Surrogate-model predictions

compound, symmetry, case, theory, remark, result
o-HfO2, Pca21, vacant O site next to a Mn_i interstitial, surrogate HSE06, shallow levels aren't counted, "+3/+2 level, VBM-referenced 3.1 eV"
"Hf0.5Zr0.5O2 in hafnia's polar orthorhombic form, with Hf and Zr in alternate (001) planes", -, C on Zr's site next to P on Zr's site, surrogate HSE06, shallow levels aren't counted, E(+2/+1) − E_VBM 0.95 eV